Estimated by a model fitted to DFT

hexagonal SrP(10-10) with a hexagonal Ti₂AlC(0001) overlayer | ML-estimated r²SCAN+rVV10 (remark: this method failed a lab check: work of separation) | work of separation 2.51 J/m²
cubic CdTe(100) with a CsCl-type HoRh(110) overlayer | ML-estimated r²SCAN+rVV10 (remark: this method failed a lab check: work of separation) | work of separation 1.63 J/m²
hexagonal WS₂(0001) with a tetragonal NiF₂(101) overlayer | ML-estimated r²SCAN+rVV10 | work of separation 0.29 J/m²
Fm-3m Pt(111) on Fm-3m Th(111) | ML-estimated r²SCAN+rVV10 | work of separation 5.01 J/m²
zinc-blende BN(111)A with a cubic Fe₄N(111) overlayer | ML-estimated r²SCAN+rVV10 (remark: this method failed a lab check: work of separation) | work of separation 5 J/m²
orthorhombic Mo₂C(010) with a rhombohedral Zr₃O(10-11) overlayer | ML-estimated r²SCAN+rVV10 | work of separation 4.48 J/m²
cubic ScAl₃(100) with a cubic LaNi₂(100) overlayer | ML-estimated r²SCAN+rVV10 | work of separation 2.97 J/m²
Be(0001) on TiAl-ended Ti3AlC(001) (antiperovskite structure) | ML-estimated r²SCAN+rVV10 (remark: this method has passed no lab check, and failed one on pairs that react) | work of separation 2.84 J/m²
tetragonal BaWO₄(001) with a CuAu-I-type MnPt(001) overlayer | ML-estimated r²SCAN+rVV10 (remark: this method failed a lab check: work of separation) | work of separation 1.02 J/m²
monoclinic NbSb₂(001) with a tetragonal Nb₄O₅(101) overlayer | ML-estimated r²SCAN+rVV10 | work of separation 2.29 J/m²
Os(0001) on NiGe(011) (MnP structure) | ML-estimated r²SCAN+rVV10 (remark: this method has passed no lab check, and failed one on pairs that react) | work of separation 3.06 J/m²
orthorhombic RbO(011) with an orthorhombic ScGe(001) overlayer | ML-estimated r²SCAN+rVV10 (remark: this method failed a lab check: work of separation) | work of separation 0.39 J/m²
cubic ThN(111) with a hexagonal Sm(0001) overlayer | ML-estimated r²SCAN+rVV10 | work of separation 3.07 J/m²
Sc(0001)/NiSi(011) interface | ML-estimated r²SCAN+rVV10 (remark: this method has passed no lab check, and failed one on pairs that react) | work of separation 4.03 J/m²
P63/mmc BaAgP(0001) on Fm-3m Cs2TeBr6(111) | ML-estimated r²SCAN+rVV10 | work of separation 0.77 J/m²
SnSe(100) (Pnma) with a face-centered cubic Rh(100) overlayer | ML-estimated r²SCAN+rVV10 (remark: this method failed a lab check: work of separation) | work of separation 2.17 J/m²